CaLa2Si4Pt2 [P4/mmm] | ML-r2SCAN | permittivity at 633 nm (ε2): 14
Ca4NiPt3 [Pmm2] | ML-r2SCAN | permittivity at 633 nm (ε2): 16
NbV$_{4}$Mn$_{5}$ [P4/mmm, No. 123] | ML-r2SCAN | permittivity at 633 nm (ε2): 19
Ca$_{12}$Cu$_{4}$NiAu$_{7}$ [P6$_{3}$/mcm, No. 193] | ML-r2SCAN | permittivity at 633 nm (ε2): 11
LaRhAsF [P4/nmm, No. 129] | ML-r2SCAN | permittivity at 633 nm (ε2): 14
SrSnAs [P4/nmm] | ML-r²SCAN+rVV10 | permittivity at 633 nm (ε2): 9
Sr$_{2}$In$_{3}$Ga [Ima2, No. 46] | ML-r2SCAN | permittivity at 633 nm (ε2): 32
Ti$_{3}$Au [Pm-3m, No. 221] | ML-r2SCAN | permittivity at 633 nm (ε2): 23
Tb$_{3}$GeSe$_{2}$ [Immm, No. 71] | ML-r2SCAN | permittivity at 633 nm (ε2): 8
Mg$_{31}$TlGe$_{16}$ [I-43m, No. 217] | ML-r2SCAN | permittivity at 633 nm (ε2): 25
LiMnPt$_{6}$ [Fm-3m, No. 225] | ML-r2SCAN | permittivity at 633 nm (ε2): 22
Ta$_{3}$VNi$_{3}$Pd$_{6}$Au$_{3}$ [Pmmn, No. 59] | ML-r2SCAN | permittivity at 633 nm (ε2): 29
BaRh$_{2}$Al$_{9}$ [I4$_{1}$/amd, No. 141] | ML-r2SCAN | permittivity at 633 nm (ε2): 27
BiMg5Rh6 [Cmmm] | ML-r2SCAN | permittivity at 633 nm (ε2): 18
ZnPt$_{2}$Si [Cmcm, No. 63] | ML-r2SCAN | permittivity at 633 nm (ε2): 18
Ba$_{10}$Sr$_{8}$Ir$_{3}$Ru [I4mm, No. 107] | ML-r2SCAN | permittivity at 633 nm (ε2): 11
La4BiCSeN [P31m] | ML-r²SCAN+rVV10 | permittivity at 633 nm (ε2): 7
Zr$_{2}$Sc [I4/mcm, No. 140] | ML-r2SCAN | permittivity at 633 nm (ε2): 23
MgRhPdSb [F-43m, No. 216] | ML-r2SCAN | permittivity at 633 nm (ε2): 8
YAg$_{2}$Ir [P1, No. 1] | ML-r2SCAN | permittivity at 633 nm (ε2): 20
Ga$_{8}$Fe$_{4}$Co$_{3}$Ni [P3, No. 143] | ML-r2SCAN | permittivity at 633 nm (ε2): 22
ScHfAl$_{2}$ [Cmmm, No. 65] | ML-r2SCAN | permittivity at 633 nm (ε2): 18
ScMgHfPt [F-43m, No. 216] | ML-r2SCAN | permittivity at 633 nm (ε2): 15
Ca$_{7}$CuPd$_{29}$ [Pm-3m, No. 221] | ML-r2SCAN | permittivity at 633 nm (ε2): 16